Estimates, from a fitted model

For each compound: ML-estimated static dielectric constant; ML-estimated thermal conductivity κ [W/(m K)]; ML-estimated highest phonon frequency [meV]; ML-estimated formation enthalpy [eV per atom]
Ba$_3$MgSe$_4$ | 12, 1.4, 28.6, -2.1
YbMn$_2$S$_4$ | 16, 2.0, 43.0, -1.4
YPtTaO6 | 17, 4.6, 97.0, -2.6
CsReS$_4$ | 7.1, 1.5, 63.9, -0.72
Tl2Cu4S3 (C2/m) | 24, 0.59, 37.7, -0.30
BaSiSnO$_5$ | 11, 2.7, 125, -2.8
Ba$_3$Nb$_2$NiS$_9$ | 26, 0.68, 54.2, -1.6
TiMn$_{0.145}$Se$_{1.9}$O$_{0.1}$ | 32, 1.7, 44.9, -1.3
Ca$_3$Nb$_2$CuO$_9$ (Pm$\bar{3}$m) | 42, 2.6, 104, -2.9
Cr2P2O3 | 10, 6.0, 94.2, -1.7
LiP$_6$O$_{15}$ | 5.4, 2.8, 170, -2.4
BaSr(GeSe3)2 | 12, 0.56, 39.5, -1.2
Ba$_{1.84}$Sr$_{0.16}$NbInMo$_{0.02}$O$_{6.06}$ | 32, 3.2, 99.0, -2.9
CaBrI | 6.6, 1.4, 26.1, -2.1
RbErS$_2$O$_8$ | 7.4, 1.9, 154, -2.4
Na$_3$Y$_3$Sc$_4$O$_{12}$ | 17, 2.7, 82.1, -3.5